- a-Al33.9Hf5.1O61: ML-r2SCAN+rVV10 (remark: a learned potential made the glass) Young's modulus of elasticity 161 GPa